Calculated results with some random noise added

1. monoclinic hafnia, complex formed by substitutional Ba on the Hf site and substitutional N on the O site: approximate hybrid DFT (HSE06) pairing energy for Fermi energy at the conduction band edge (energy cost of separating the pair) -1.12 eV